Furthermore, CeLiAl5 exhibits an ML-estimated bulk modulus of 64 gigapascals.
For HoMn2Ge2, the room-temperature ML-estimated bulk modulus is 116 GPa.